These calculated values have been blurred a little, so none is exact

Q: What does approximate hybrid DFT (HSE06) give for the complex formed by substitutional Sc on the Hf site and substitutional Zr on the Hf site (ScHf–ZrHf) in ferroelectric orthorhombic hafnium oxide?
A: The binding energy (neutral defects, isolated defects minus complex) is -0.1 eV.

Task: estimate the approximate hybrid DFT (HSE06) result for the complex formed by substitutional N on the O site and substitutional Ti on the Zr site (NO–TiZr) in monoclinic zirconia (P21/c) (remark: N_O–Ti_Zr(+5) may not be converged).
Answer: trap depth E_c − E_t (5+/4+) 4.61 eV

Task: estimate the approximate hybrid DFT (HSE06) result for the complex formed by substitutional Li on the Ga site and substitutional Si on the Ga site (LiGa–SiGa) in monoclinic gallium oxide.
Answer: trap depth E_c − E_t (+/0) 3.3 eV

Q: What does approximate hybrid DFT (HSE06) give for vacancy-mediated Zn diffusion on the Al sublattice in θ-alumina (4- charge state) (remark: The guest and the vacancy have formal charges of one sign, so they may repel, and be kept together only by the definition)?
A: The barrier to migration in the [0 1 0] direction is 2.25 eV.

Q: What does approximate hybrid DFT (HSE06) give for the complex formed by substitutional Be on the Ga site and a missing Ga atom (BeGa–VGa) in GaN (gallium nitride) (remark: Be_Ga–v_Ga(0) can rearrange into a lower defect; Be_Ga–v_Ga can rearrange into a lower defect)?
A: The trap level E_t − E_v (0/−) is 1.08 eV.

Q: What does approximate hybrid DFT (HSE06) give for the Ga–vacancy pair (GaSi–VSi) in Si (silicon)?
A: The trap level E_t − E_v (0/−) is 1.04 eV.

Task: estimate the approximate hybrid DFT (HSE06) result for the complex formed by substitutional Ti on the Al site and substitutional Y on the Al site (TiAl–YAl) in AlN (aluminum nitride).
Answer: trap depth E_c − E_t (+/0) 1.66 eV

Q: What does approximate hybrid DFT (HSE06) give for the complex formed by a substitutional B atom and a C self-interstitial (B_C–C_i) in C (carbon) (Fd-3m)?
A: The binding energy ((B_C–C_i)^2- from B_C^- + C_i^-, isolated defects minus complex) is -0.39 eV.

Q: What does approximate hybrid DFT (HSE06) give for the complex formed by substitutional F on the C site and a missing C atom (FC–VC) in 4H-silicon carbide?
A: The binding energy ((F_C–v_C)^3+ from F_C^+ + v_C^2+, isolated defects minus complex) is 0.6 eV.

Task: estimate the approximate hybrid DFT (HSE06) result for Be_i diffusion in GaAs (gallium arsenide) (2+ charge state).
Answer: E_mig for 3D diffusion 0.94 eV

Task: estimate the approximate hybrid DFT (HSE06) result for Zr on La's site next to interstitial H in hexagonal La2O3 (P-3m1).
Answer: binding energy ((Zr_La–H_i)^0 from Zr_La^+ + H_i^-, isolated defects minus complex) 0.74 eV

Q: What does approximate hybrid DFT (HSE06) give for Co_i diffusion in GaP (gallium phosphide) (neutral charge state, unpaired electrons: 1) (remark: The search reached its limit of time before it had tried every likely hop, so a lower path is likelier than usual)?
A: The E_mig for 3D diffusion is 0.09 eV.

Task: estimate the approximate hybrid DFT (HSE06) result for the complex formed by substitutional C on the Si site and an interstitial O atom (C_Si–O_i) in beta-silicon nitride (remark: C_Si–O_i(0) can rearrange into a lower defect; C_Si–O_i can rearrange into a lower defect).
Answer: trap level E_t − E_v (0/2−) 2.9 eV

Task: estimate the approximate hybrid DFT (HSE06) result for the complex formed by substitutional B on the Be site and a missing O atom (BBe–VO) in wurtzite beryllium oxide (remark: B_Be–v_O(-3) can rearrange into a lower defect; B_Be–v_O(-5) can rearrange into a lower defect; B_Be–v_O(-5) is lower with its parts further apart; some electrons of B_Be–v_O(-5) may be the host's own; B_Be–v_O(-5) may not be converged; B_Be–v_O can rearrange into a lower defect).
Answer: trap level E_t − E_v (3−/5−) 9.12 eV

Q: What does approximate DFT (r2SCAN) give for C_i diffusion in GaSb (gallium antimonide) (neutral charge state)?
A: The E_mig for 3D diffusion is 0.37 eV.

Q: What does approximate hybrid DFT (HSE06) give for the complex formed by substitutional Al on the Si site and a N-on-O antisite defect (AlSi–NO) in sinoite (disilicon dinitride oxide)?
A: The binding energy ((Al_Si–N_O)^0 from Al_Si^0 + N_O^0, isolated defects minus complex) is 0.96 eV.

Task: estimate the approximate hybrid DFT (HSE06) result for the complex formed by a missing Ti atom and an interstitial H atom (v_Ti–H_i) in anatase titanium dioxide (I41/amd) (remark: the host may rearrange around v_Ti–H_i(0); the host may rearrange around v_Ti(0)).
Answer: binding energy (neutral defects, isolated defects minus complex) 2.91 eV

Q: What does approximate hybrid DFT (HSE06) give for the complex formed by substitutional Ga on the Cd site and a missing Cd atom (GaCd–VCd) in CdTe (cadmium telluride)?
A: The trap depth E_c − E_t (+/−) is 1.16 eV.

Task: estimate the approximate hybrid DFT (HSE06) result for Sc on Hf's site next to Ta on Hf's site in HfZrO4 (Pc) (an ordered alloy) (remark: some electrons of Sc_Hf–Ta_Hf(-4) may be the host's own; some electrons of Ta_Hf(-3) may be the host's own).
Answer: binding energy ((Sc_Hf–Ta_Hf)^4- from Sc_Hf^- + Ta_Hf^3-, isolated defects minus complex) -0.47 eV

Task: estimate the approximate hybrid DFT (HSE06) result for the complex formed by substitutional F on the O site and substitutional Ti on the Hf site (FO–TiHf) in HfSiO4 (hafnium silicate) (I41/amd) (remark: some electrons of F_O–Ti_Hf(-4) may be the host's own).
Answer: trap level E_t − E_v (3−/4−) 7.44 eV

Q: What does approximate hybrid DFT (HSE06) give for the complex formed by substitutional C on the Si site and an interstitial K atom (C_Si–K_i) in α-quartz silica (remark: the host may rearrange around C_Si–K_i(-1))?
A: The trap level E_t − E_v (0/−) is 5.78 eV.

Task: estimate the approximate hybrid DFT (HSE06) result for the complex formed by substitutional Be on the In site and substitutional Mg on the In site (BeIn–MgIn) in InP (indium phosphide).
Answer: binding energy ((Be_In–Mg_In)^0 from Be_In^- + Mg_In^- + 2 h⁺, isolated defects minus complex) 0.42 eV

Task: estimate the approximate hybrid DFT (HSE06) result for the complex formed by substitutional La on the Ca site and an interstitial H atom (La_Ca–H_i) in cubic calcium fluoride (remark: the host may rearrange around La_Ca–H_i(-1)).
Answer: binding energy ((La_Ca–H_i)^- from La_Ca^0 + H_i^-, isolated defects minus complex) 1.2 eV

Q: What does approximate hybrid DFT (HSE06) give for the complex formed by substitutional F on the O site and a missing O atom (FO–VO) in cubic yttrium oxide?
A: The trap level E_t − E_v (+/0) is 4.81 eV.

Task: estimate the approximate hybrid DFT (HSE06) result for the complex formed by substitutional C on the S site and a missing S atom (CS–VS) in 2H-tungsten disulfide (P63/mmc).
Answer: binding energy ((C_S–v_S)^0 from C_S^0 + v_S^0, isolated defects minus complex) 1.18 eV

Task: estimate the approximate hybrid DFT (HSE06) result for In on Zn's site next to a vacancy of Zn in wurtzite ZnO (P63mc).
Answer: binding energy ((In_Zn–v_Zn)^+ from In_Zn^+ + v_Zn^0, isolated defects minus complex) 0.23 eV

Task: estimate the approximate hybrid DFT (HSE06) result for the complex formed by substitutional Y on the Zr site and an interstitial H atom (Y_Zr–H_i) in ZrSiO4 (zirconium silicate) (I41/amd).
Answer: binding energy ((Y_Zr–H_i)^0 from Y_Zr^- + H_i^+, isolated defects minus complex) 0.21 eV

Q: What does approximate hybrid DFT (HSE06) give for La on Sr's site next to a vacancy of O in tetragonal SrTiO3 (I4/mcm) (remark: sensitive to the host's soft mode; the perfect host can distort, which the reference lacks)?
A: The binding energy (Fermi level at the host's own trapped hole's level, isolated defects minus complex) is 0.06 eV.

Q: What does approximate hybrid DFT (HSE06) give for an arsenic–gallium divacancy (VAs–VGa) in CuAu-type In0.5Ga0.5As (ordered alloy phase) (remark: at or just beyond a band edge in HSE06)?
A: The trap level E_t − E_v (+/0) is 0.02 eV.

Task: estimate the approximate hybrid DFT (HSE06) result for the complex formed by substitutional Re on the Mo site and a missing Mo atom (ReMo–VMo) in molybdenite (molybdenum disulfide) (P63/mmc).
Answer: trap level E_t − E_v (−/2−) 0.69 eV

Task: estimate the approximate DFT (r2SCAN) result for H migration by the interstitial mechanism in Ni (Fm-3m) (fcc).
Answer: E_mig for 3D diffusion 0.3 eV

Q: What does approximate hybrid DFT (HSE06) give for a vacancy of Ge next to a vacancy of Ge in diamond-cubic Ge (Fd-3m)?
A: The trap level E_t − E_v (2−/3−) is 0.44 eV.